Q: What does ML-r2SCAN meta-GGA give for Sr4GeSi [R-3m, rhombohedral]?
A: The estimated band gap volume deformation potential is 1.07 eV.

Task: estimate the ML-r2SCAN+U result for BiCrF6 [R-3].
Answer: estimated band gap volume deformation potential -0.17 eV

Task: estimate the ML-r2SCAN+rVV10 result for GaCrS3 [P2_1/m, monoclinic].
Answer: estimated band gap volume deformation potential 0.93 eV

Task: estimate the ML-r2SCAN+U result for Ba2Mg2FeF12 [P-1].
Answer: estimated band gap volume deformation potential 0.19 eV

Q: What does ML-r2SCAN meta-GGA give for cadmium selenide (CdSe) [P6_3/mmc, hexagonal]?
A: The estimated band gap volume deformation potential is -1.72 eV.

Task: estimate the ML-r2SCAN+rVV10 result for C23H16 [P-1, triclinic].
Answer: estimated band gap volume deformation potential 1.26 eV

Task: estimate the ML-r2SCAN+rVV10 result for Ga4MnSe7 [C2/m, monoclinic].
Answer: estimated band gap volume deformation potential -1.13 eV

Task: estimate the ML-r2SCAN meta-GGA result for dysprosium titanate (Dy2Ti2O7) [Fd-3m, cubic] (remark: 4f levels left out).
Answer: estimated band gap volume deformation potential -2.17 eV

Task: estimate the ML-r2SCAN meta-GGA result for PdGeF6 [R-3, rhombohedral].
Answer: estimated band gap volume deformation potential -0.65 eV

Q: What does ML-r2SCAN meta-GGA give for CaNbF6 [C2/m, monoclinic]?
A: The estimated band gap volume deformation potential is -0.15 eV.

Q: What does ML-r2SCAN+U give for PtKF5 [C2/c, monoclinic]?
A: The estimated band gap volume deformation potential is -0.26 eV.

Task: estimate the ML-r2SCAN+U result for CoAuF5 [C2/c].
Answer: estimated band gap volume deformation potential 0.40 eV